Estimates from a network trained on simulations for possibly hypothetical materials (not simulated directly).

According to ML-r²SCAN with HSE06 band edges, the interface between Zr2Cu and ZnO(10-10) (remark: this method failed a lab check) has an electron barrier of -0.24 eV. According to ML-r²SCAN with HSE06 band edges, the interface between V3Rh and β-Ga2O3(-201) (remark: this method failed a lab check) has an electron barrier of -0.17 eV. At the ML-r²SCAN with HSE06 band edges level, NbNi3 on InAlP2(110) (remark: this method failed a lab check) shows an electron barrier of 1.03 eV. According to ML-r²SCAN with HSE06 band edges, the interface between Mg and ZnTe(001) (remark: this method failed a lab check) has an electron barrier of 0.77 eV.